| Formula | Space group | Method | Shear modulus μ [GPa] |
|---|---|---|---|
| triclinic Li4P4O12·4H2O | P-1 | ML-r2SCAN+rVV10 | 17.8 |